Estimates from a network trained on simulations for real and hypothetical materials

formula & theory & remark & Schottky barrier to the conduction band [eV] \\
\hline
NbS₂/ML α-In₂Se₃ (octahedral In down) contact & ML-r²SCAN+rVV10 with HSE06 band edges & this method failed a lab check & 0.7 \\